Note that the room-temperature ML-estimated out-of-plane lattice constant of Ba<sub>5</sub>Au<sub>5</sub>Sn [P-6m2, #187] is 0.75 nm.
Note that the room-temperature ML-estimated out-of-plane lattice constant of FeNiCe<sub>2</sub> [P4/mmm, #123] is 1.21 nm.
Note that the room-temperature ML-estimated out-of-plane lattice constant of BaMn<sub>5</sub>Mo<sub>6</sub>O<sub>24</sub> [P-3, #147] is 0.75 nm.
Note that the room-temperature ML-estimated out-of-plane lattice constant of Cu6SiWTe8 [P63mc] is 0.80 nm.